At the ML-r²SCAN level, the (103) facet of tetragonal AlFe3Rh2 (space group P4/mmm, tetragonal) shows a surface energy of 2.2 J m-2.

According to ML-r²SCAN with HSE06 band edges, a Sb vacancy in rhombohedral CdGa4SSb4 (space group R3m, rhombohedral) (remark: further charges may be stable) has a (0/-1) level relative to the valence band maximum of 0.2 eV.

According to ML-r²SCAN+rVV10, AgTaF6(001) (P42/mcm) covered by Rh2S3(100) (Pbcn) (remark: this method failed a lab check) has a work of separation of 0.7 J m-2.

According to ML-r²SCAN with HSE06 band edges, a P vacancy in triclinic Al2Be11P24Si11 (space group P1, triclinic) (remark: further charges may be stable) has a (+1/0) level relative to the valence band maximum of 1.0 eV.

According to ML-r²SCAN, hexagonal CCuLiPd2 (space group P-62m, hexagonal) has a ΔE_f of -0.1 eV/atom.

According to ML-r²SCAN, hexagonal AlBiO3 (space group P63/mmc, hexagonal) (temperature: 300) has a κ_L (avg., isotopically pure, 300 K, r2SCAN-BTE) of 10 W m-1 K-1.

At the ML-r²SCAN level, the BaGe6/F-terminated diamond(110) interface shows an interfacial energy of -5.0 J m-2.

According to ML-r²SCAN, the (11-22) facet of hexagonal Au3Li2Sc3 (space group P63/mcm, hexagonal) has a work function Φ of 3.4 eV.